Crystal; Space group; Method; Widest phonon gap [cm-1]
As2 Ge1 S6; R3; ML-r2SCAN+rVV10; 39
Co1 Ni3 O6 Rb1 Si1; Cm; ML-r2SCAN+U; 184
Ag2 F8 Ga1 Sr1; Pmmm; ML-DFT (r2SCAN); 18
Sn2Ge2SeS; Pnna; ML-r2SCAN+rVV10; 16
Nd3 O1 Se2 Si6 Zn7; P3; ML-DFT (r2SCAN); 56
Ba7 In6 O18 Zr1; R-3; ML-DFT (r2SCAN); 26
La3 N11 Si6; P4bm; ML-DFT (r2SCAN); 76
Bi1 O3 Pd1; P21/m; ML-r2SCAN+U; 7
Hg2PO3F; Cmm2; ML-r2SCAN+rVV10; 267
In2 Mg1 P2; P63/mmc; ML-DFT (r2SCAN); 8
K8 Li4 O36 Pa9 Ta3; P4/mmm; ML-DFT (r2SCAN); 30
Cs2 O6 Sn1 Te1; P21/c; ML-DFT (r2SCAN); 49
In1 Ni2 Sn1; Fm-3m; ML-DFT (r2SCAN); 4
Ba2Fe7SiNi2W21; Fm-3m; ML-DFT (r2SCAN); 40
PH19C9BrNO7; P1; ML-r2SCAN+rVV10; 1264
ScCuMgO3; P21/m; ML-DFT (r2SCAN); 0
Cr2 S9 V4; C2/c; ML-DFT (r2SCAN); 2
Ti2MnZn6Ni2O13; P-1; ML-r2SCAN+U; 3
Ag1 Lu1 S4 Zr1; P2/m; ML-DFT (r2SCAN); 1
Ga2 Mg2 O13 Tm4; C2/m; ML-DFT (r2SCAN); 93
P3 Si5; I4/m; ML-DFT (r2SCAN); 12
CdMnGa4S8; P-4; ML-DFT (r2SCAN); 28
Li1 S4 Si1 Tl1; Pnma; ML-r2SCAN+rVV10; 76
Ag1 S2; P41212; ML-DFT (r2SCAN); 174